Surrogate-model predictions

{"compound": "SiC", "space_group": "F-43m", "system": "W migration by the vacancy mechanism, 3C, on Si's site, paired with a vacancy of Si, charge -1", "method": "ML-estimated HSE06", "migration barrier [eV]": 4.35}